Surrogate-model predictions

R-3m Sb2Te3(0001) on P212121 BaGeO3(001) by estimated r2SCAN+rVV10 → work of separation 0.28 J/m²
Pbam Ru5Si3(010) on I4/mcm Ta2Ni(101) by estimated r2SCAN+rVV10 → work of separation 5.52 J/m²
Pnma GeS(001) on Cmc21 BaMgF4(010) by estimated r2SCAN+rVV10 → work of separation 0.21 J/m²
Pnma TiSi(110) covered by Im3̄m Nb(100) by estimated r2SCAN+rVV10 → work of separation 3.91 J/m²
Cmcm CrB(010) covered by Pm3̄m TmMg(100) by estimated r2SCAN+rVV10 → work of separation 3.76 J/m²
Pm-3m CoAl(100) on F-43m InP(110) by estimated r2SCAN+rVV10 (remark: this method failed a lab check: work of separation) → work of separation 3.78 J/m²
La(001)/β-gallia-structured Al₂O₃(100) by estimated r2SCAN+rVV10 (remark: this method failed a lab check: a work of adhesion's change between two substrates) → work of separation 0.59 J/m²
Fm3̄m SrO(100) covered by P4/mbm Hf₃Si₂(100) by estimated r2SCAN+rVV10 (remark: this method failed a lab check: work of separation) → work of separation 2.01 J/m²
Pmmn Ag3Sn(021) on Pnma PtGe(011) by estimated r2SCAN+rVV10 → work of separation 1.58 J/m²
Fm3̄m Rh(111) covered by P6₄22 TaSi₂(101̄1) by estimated r2SCAN+rVV10 → work of separation 4.79 J/m²
P6̄2m TaN(101̄1) covered by I4/mmm In(101) by estimated r2SCAN+rVV10 → work of separation 1.69 J/m²
P6₃mc CdSe(101̄0) covered by R3̄m KLaTe₂(011̄2) by estimated r2SCAN+rVV10 → work of separation 0.31 J/m²
Pmmn RuB₂(110) covered by Pm3̄m CuAu₃(100) by estimated r2SCAN+rVV10 → work of separation 3.11 J/m²
F4̄3m CuI(110) covered by Pm3̄m PdCu₃(110) by estimated r2SCAN+rVV10 (remark: this method failed a lab check: work of separation) → work of separation 1.38 J/m²
F4̄3m BP(111)B covered by Pmc2₁ InGaN₂(010) [wurtzite (10-10)] by estimated r2SCAN+rVV10 → work of separation 2.9 J/m²
P6/mmm MgB₂(0001) covered by P3̄m1 PtSe₂(0001) by estimated r2SCAN+rVV10 → work of separation 1.2 J/m²
Cccm SrGa₂Te₄(010) covered by Pm3̄n Mo₃Ga(111) by estimated r2SCAN+rVV10 (remark: this method failed a lab check: work of separation) → work of separation 1.52 J/m²
Pm-3m MgAu(100) on P3121 Te(10-10) by estimated r2SCAN+rVV10 (remark: this method failed a lab check: work of separation) → work of separation 1.71 J/m²
Pm3̄m HfRu(110) covered by I4/mmm TaNi₂(001) by estimated r2SCAN+rVV10 → work of separation 4.59 J/m²
P6̄m2 MoP(0001) covered by P4/mbm Nb₃B₂(110) by estimated r2SCAN+rVV10 → work of separation 5.63 J/m²
Pnma CoB(001) on 6H SiC(0001)A by estimated r2SCAN+rVV10 (remark: this method failed a lab check: work of separation) → work of separation 5.41 J/m²
Pd(001) on Al-ended Ti3AlC2(0001) (312 MAX structure) by estimated r2SCAN+rVV10 (remark: this method has passed no lab check, and failed one on pairs that react) → work of separation 5.06 J/m²
P2₁2₁2₁ KAs(001) covered by P6₃/mmc Re(101̄0) by estimated r2SCAN+rVV10 (remark: this method failed a lab check: work of separation) → work of separation 0.88 J/m²
Fm3̄m NaI(100) covered by P3₁21 B₂O₃(011̄1) by estimated r2SCAN+rVV10 → work of separation 0.3 J/m²